These calculated values have been blurred a little, so none is exact

crystal; system; theory; remark; binding energy (attraction positive) for N_O(+2) + Sr_Hf(-2) → N_O–Sr_Hf(0) [eV]
monoclinic HfO2; N on O's site next to Sr on Hf's site; approximate HSE06; "N_O–Sr_Hf(0) has rearranged away from the named sites; the host may rearrange around N_O–Sr_Hf(0)"; 1.79